## a-Ga<sub>36</sub>Al<sub>4</sub>O<sub>60</sub>
an ML model of a learned potential results
mass density (ρ): 4.16 g/cm^3

## Ca<sub>2</sub>N/H-terminated diamond(001) interface
ML-r2SCAN meta-GGA results
interface energy E<sub>int</sub>: 0.72 J/m²